Estimated by a model fitted to DFT

Be migration by the interstitial mechanism in ZnS (F-43m) (zinc-blende, charge +2) was studied in estimated DFT-r2SCAN, where its migration barrier equals 0.82 eV.
A manganese–fluorine defect pair (Mn_i–F_i) in monoclinic HfO2 (P21/c, No. 14) was studied in ML-DFT-HSE06, where its pairing energy (energy cost of separating the pair) for F_i⁻ + Mn_i⁺ → (F_i-Mn_i)⁰ equals 0.64 eV.
Within estimated DFT-r2SCAN, Al migration by the interstitial mechanism in InP (F-43m) (zinc-blende, charge +1) is found to have a migration barrier of 1.2 eV.
Within ML-predicted DFT-HSE06, a copper–arsenic defect pair (Cu_i–As_O) in α-Al2O3 (R-3c, No. 167) is found to have a pairing energy (energy cost of separating the pair) for As_O⁻ + Cu_i⁻ → (As_O-Cu_i)²⁻ of 0.82 eV.
Within ML-estimated DFT-HSE06, Mn on La's site next to Nb on La's site in hexagonal La2O3 (P-3m1) is found to have a pairing energy (energy cost of separating the pair) for Mn_La⁰ + Nb_La²⁺ → (Mn_La-Nb_La)²⁺ of 0.46 eV.
A nickel–selenium defect pair (Ni_i–Se_Si) in 4H-CSi was studied in surrogate DFT-HSE06 (remark: shallow levels aren't counted), where its acceptor level (0/-) above E_v equals 2.87 eV.
Cu on Ga's site next to interstitial Fe in zinc-blende GaAs (F-43m) was studied in estimated DFT-HSE06, where its pairing energy (energy cost of separating the pair) for E_F = E_v + E_g/2 equals 0.93 eV.
Within ML-predicted DFT-r2SCAN, Zr migration by the vacancy mechanism in Rh (Fm-3m) (fcc, on Rh's site, paired with a vacancy of Rh) is found to have a migration barrier of 1.93 eV.
Within ML-estimated DFT-HSE06, Mg on B's site next to a vacancy of N in BN (F-43m) (remark: shallow levels aren't counted) is found to have a double acceptor level (-/2-) below E_c of 0.56 eV.
Within ML-DFT-HSE06, F on As's site next to interstitial Cl in zinc-blende AlAs (F-43m) (remark: shallow levels aren't counted) is found to have a transition level (3+/+) below E_c of 2.06 eV.
An interstitial vanadium atom adjacent to a substitutional gallium impurity in diamond cubic Si (Fd-3m, No. 227) was studied in ML-predicted DFT-HSE06, where its pairing energy (energy cost of separating the pair) for Ga_Si⁻ + vanadium_i²⁺ → (Ga_Si-vanadium_i)⁺ equals 1.1 eV.
Within ML-DFT-HSE06, an indium–germanium defect pair (InSi–GeSi) in HfO4Si (I41/amd, No. 141) (remark: shallow levels aren't counted) is found to have an acceptor level (0/-) above E_v of 0.84 eV.